LaMn2SnP (space group P4/nmm, #129)
functional: ML-DFT-r2SCAN
maximum plasma frequency: 2.26 eV

Ba2Ca3Pt2 (space group P-31m, #162)
functional: ML-DFT-r2SCAN
maximum plasma frequency: 2.20 eV

ZrZn2Au2O (space group P-6m2)
functional: ML-DFT-r2SCAN
maximum plasma frequency: 4.94 eV

YHf3Fe8 (space group R3m, #160)
functional: ML-DFT-r2SCAN
maximum plasma frequency: 3.37 eV

Ca2CuTeP2 (space group P-6m2, #187)
functional: ML-DFT-r2SCAN
maximum plasma frequency: 4.15 eV

Y3Ta7AlSi4 (space group I4/mmm, #139)
functional: ML-DFT-r2SCAN
maximum plasma frequency: 3.58 eV

CaAu6Si2 (space group R-3m, #166)
functional: ML-DFT-r2SCAN
maximum plasma frequency: 5.74 eV

Sr3HfTaTiO9 (space group Cm, #8)
functional: ML-DFT-r2SCAN
maximum plasma frequency: 2.13 eV

Ba3Y2Ta3Al9Fe3 (space group Fmmm, #69)
functional: ML-DFT-r2SCAN
maximum plasma frequency: 2.40 eV

O3NbCo (space group C2/m)
functional: ML-DFT-r2SCAN
maximum plasma frequency: 1.39 eV

TaSc2Sn8 (space group P-1)
functional: ML-DFT-r2SCAN
maximum plasma frequency: 3.57 eV

TiNi4Ga (space group C2/m, #12)
functional: ML-DFT-r2SCAN
maximum plasma frequency: 4.25 eV